ML-DFT (r2SCAN) predicts that SrMgAu2Zn [I-4m2] has a largest principal plasma frequency of 5.80 eV.
ML-DFT (r2SCAN) gives Hf2Ru2Si2Zr [C2/m] a largest principal plasma frequency of 4.01 eV.
ML-r²SCAN+rVV10 predicts that Sr2In2Bi4Pd2Pt3 [P2_1/m] has a largest principal plasma frequency of 4.35 eV.
ML-DFT (r2SCAN) gives Hf4CGe2Pd [P-3m1] a largest principal plasma frequency of 3.84 eV.
ML-DFT (r2SCAN) gives Nb3Ir2As3 [Cmcm] a largest principal plasma frequency of 2.91 eV.
ML-DFT (r2SCAN) gives O2MgRh2Zn [Ibam] a largest principal plasma frequency of 5.32 eV.
ML-DFT (r2SCAN) gives Ni7GaSb2P2 [I4/mmm] a largest principal plasma frequency of 5.16 eV.
ML-DFT (r2SCAN) gives Ba5Sr5Al2Cu4Ag4 [C2] a largest principal plasma frequency of 2.16 eV.
ML-DFT (r2SCAN) predicts that Ba3ScN [Cm] has a largest principal plasma frequency of 1.44 eV.
ML-DFT (r2SCAN) predicts that ZnNi14Ru [Amm2] has a largest principal plasma frequency of 4.52 eV.
ML-DFT (r2SCAN) gives La4AlGaMo3Pd6 [Pm] a largest principal plasma frequency of 3.02 eV.
ML-DFT (r2SCAN) predicts that Sr6La7 [Pmmm] has a largest principal plasma frequency of 1.76 eV.
ML-DFT (r2SCAN) gives CrAs2 [C2/m] a largest principal plasma frequency of 3.45 eV.
ML-DFT (r2SCAN) gives PdCa2Zr [P4/mmm] a largest principal plasma frequency of 3.62 eV.
ML-r²SCAN+rVV10 predicts that SbGaTe [P3m1] has a largest principal plasma frequency of 1.85 eV.
ML-DFT (r2SCAN) predicts that YPd2GaSi [P4/nmm] has a largest principal plasma frequency of 5.65 eV.
ML-DFT (r2SCAN) gives La4NiIr2 [C2/m] a largest principal plasma frequency of 3.53 eV.
ML-DFT (r2SCAN) gives Ru3NiSb8 [P2/m] a largest principal plasma frequency of 3.21 eV.
ML-DFT (r2SCAN) gives Ni2IrBaAl4 [R-3m] a largest principal plasma frequency of 4.77 eV.
ML-DFT (r2SCAN) predicts that Ac2RuRhGe2 [P-4m2] has a largest principal plasma frequency of 3.04 eV.
ML-r²SCAN+rVV10 gives Sr2AgCuS5 [Cmc2_1] a largest principal plasma frequency of 2.54 eV.
ML-DFT (r2SCAN) gives Pt3Ni2Al4 [C2/m] a largest principal plasma frequency of 6.18 eV.
ML-DFT (r2SCAN) gives HfN3Al2 [P6/mmm] a largest principal plasma frequency of 5.35 eV.
ML-DFT (r2SCAN) gives Ho2Ag2Pb3 [P4/mbm] a largest principal plasma frequency of 4.27 eV.